These calculated values have been blurred a little, so none is exact

bixbyite In2O3, Hf_In-Mo_In pair
functional: approximate HSE06
binding energy (positive if they attract) (between neutral defects): -0.24 eV